N2Sc2Ti (P2_1/m) | ML-DFT (r2SCAN) | room-temperature resistivity 36.5 micro-ohm cm
LaSc5Zn6 (Immm) | ML-DFT (r2SCAN) | room-temperature resistivity 52 micro-ohm cm
CaPd2Sc (P4/mmm) | ML-DFT (PBEsol) | room-temperature resistivity 8.6 micro-ohm cm
NiRh2S4 (Fd-3m) | ML-DFT (PBEsol) | room-temperature resistivity 96 micro-ohm cm
Ga8Ni6Si (R-3) | ML-DFT (r2SCAN) | room-temperature resistivity 9.9 micro-ohm cm
Ga2Li3Zn2 (R3m) | ML-DFT (r2SCAN) | room-temperature resistivity 10.4 micro-ohm cm
OsScSi (P-62m) | ML-DFT (r2SCAN) | room-temperature resistivity 74 micro-ohm cm
Bi2Sc (Cmcm) | ML-DFT (r2SCAN) | room-temperature resistivity 35.7 micro-ohm cm